Estimates, from a fitted model

# room-temperature ML-estimated electron affinity for PXeF5
value = '2.0 eV'